Machine-learning estimates, not calculations

P6/mmm LaCu2(10-11) on Fm-3m NaBr(100) | ML-r2SCAN+rVV10 (remark: this method failed a lab check: work of separation) | W_sep 0.46 J m⁻²
Zn2SnO4 (010) [spinel (110)]/Ag2SeO4 (011) stack | ML-r2SCAN+rVV10 | W_sep 1.25 J m⁻²
VP (10-10)/Ni2In3 (10-10) stack | ML-r2SCAN+rVV10 | W_sep 2.3 J m⁻²
Pm-3m SrMg(110) on P4/nmm ThOTe(001) | ML-r2SCAN+rVV10 (remark: this method failed a lab check: work of separation) | W_sep 0.86 J m⁻²
La2GeI2 (0001)/GaAs (110) stack | ML-r2SCAN+rVV10 | W_sep 0.2 J m⁻²
WN (10-10)/ScTe (10-11) stack | ML-r2SCAN+rVV10 | W_sep 2.01 J m⁻²
P42/mnm CrO2(110) on F-43m CuI(110) | ML-r2SCAN+rVV10 (remark: this method failed a lab check: work of separation) | W_sep 0.94 J m⁻²
Mg (0001) on top of Ti-terminated Ti3SiC2 (0001) (312 MAX structure) | ML-r2SCAN+rVV10 (remark: this method has passed no lab check, and failed one on pairs that react) | W_sep 2.58 J m⁻²